Li2Mo3Te4 in P-1 by ML-r2SCAN -> formation energy -0.57 eV per atom
interface between Cu (001) and Ti-terminated Ti2AlN (0001) by ML-r2SCAN+rVV10 (remark: this method failed a lab check) -> work of separation W_sep 4.44 J/m^2
Bi2ZnCrO6 in P1 by ML-HSE06 -> estimated electronic band gap 2.04 eV
Ca4Mg4As3PO2 in P2/c by ML-r2SCAN -> electron effective mass m* 0.42 mₑ
Ca4Ac2AlH2N5(210) surface in Pnma, from the bulk band edges by ML-HSE06 -> ionisation energy 3.27 eV
SrMg2Ga2N4 in P4/m by ML-HSE06 -> electronic contribution to the dielectric constant 5.12
InGaAs2 (100) [P-4m2] [zincblende (110)]/GeTe (11-20) [R3m] heterojunction by ML-r2SCAN+rVV10 with HSE06 band edges -> valence band offset ΔEv (positive if lower in GeTe) -0.43 eV
La8Y2In in C2/m by ML-r2SCAN -> electron-phonon resistivity at 300 K 168 micro-ohm cm
Tb2Ti2O7(113) surface in C2/m by ML-r2SCAN (remark: 4f levels left out) -> ionisation energy 6.52 eV
LaMgScS4 in Imma, at 300 K by ML-r2SCAN -> κ_lat without phonon-isotope scattering 4.0 W/(m K)
Li2CuTaTe4 in P-42m by ML-r2SCAN -> ε_elec from r2SCAN 5.11
film of Ta3Ni on a-HfO2 by ML-r2SCAN (remark: a learned potential made the glass) -> rigid work of separation 3.27 J/m^2
PrO(OH) in P21/m by ML-r2SCAN and HSE06 -> total (electronic + ionic) dielectric constant 15.2
Ti5TaSn2 in I4/mmm, (100) surface by ML-r2SCAN -> surface energy γ 1.77 J/m^2
Ge0.2Sb0.13Te0.45S0.22 glass by ML-r2SCAN with HSE06's shift (remark: a learned potential made the glass; this method failed a lab check) -> estimated optical gap E_opt from Tauc extrapolation 0.83 eV
W0.55Zn0.45O2.1 glass by ML-r2SCAN+rVV10 (remark: a learned potential made the glass) -> formation energy -2.08 eV per atom
monolayer WSSe (S side down) on Au(100) by ML-r2SCAN+rVV10 -> unrelaxed W_sep 0.69 J/m^2
MgS(11-20) surface in P63mc by ML-r2SCAN -> ionisation energy 6.73 eV
ML ZrSe2/Bi (01-12) by ML-r2SCAN+rVV10 -> unrelaxed W_sep 0.37 J/m^2
amorphous Ge59Ta27S14 by ML-r2SCAN (remark: a learned potential made the glass) -> εs 21.0
Ba2CaNi3Pd3O12 in P1 by ML-r2SCAN+U -> electron effective mass m* 3.1 mₑ
ML antimonene/TaN (110) by ML-r2SCAN+rVV10 -> unrelaxed W_sep 2.48 J/m^2
Na6Gd2C4S3N8 in C2 by ML-r2SCAN+rVV10 -> incompressibility 45.2 GPa
PuSc3Zn3Ga2Ru2 in P-3 by ML-r2SCAN -> formation energy -0.50 eV per atom